# A fitted model's guesses for real and hypothetical materials

* Ca3PCl3 perovskite, at 300 K: ML-r2SCAN+rVV10 Wigner coherence term as a percentage of total κL 5
* C4H4CuNb4O6 (Pnma): ML-r2SCAN+rVV10 stiffness matrix element C11 211 GPa
* C16H12Br2CaLi4O2 (P-1, triclinic): ML-r2SCAN + SOC conduction-band spin splitting 0 meV
* Ag2GeIrO6 (P21/c, monoclinic): ML-r²SCAN E(lowest non-FM order) − E(FM) -31 meV per magnetic atom
* Pt4SiAg4 (I4/mmm, tetragonal): ML-r²SCAN stiffness matrix element C66 31 GPa
* Cd2OTe (Pnma, orthorhombic): ML-r²SCAN vibrational free energy at 298 K -41 meV/atom
* ZrSI (C2/m, monoclinic), neutral S vacancy (VS), S-rich: ML-r²SCAN E_f (unrelaxed) 4.3 eV
* MgBaO2 (Pna21), at 300 K: ML-r²SCAN lattice thermal conductivity including grain-boundary scattering (100 nm grains) 2.1 W/m-K